# Approximate values from a learned model for real and hypothetical materials (not calculations)

crystal	symmetry	theory	refractive index for 589 nm light polarised parallel to the c-axis
Bi4Te3O3	R3m	ML-r2SCAN+rVV10 shifted to the HSE06 gap	4.54
ScSr3P3	Pnma	ML-r2SCAN+rVV10 shifted to the HSE06 gap	3.24